Estimated by a model fitted to DFT

4H-silicon carbide, interstitial scandium diffusion, charge state +1 by surrogate r²SCAN → migration barrier 2.52 eV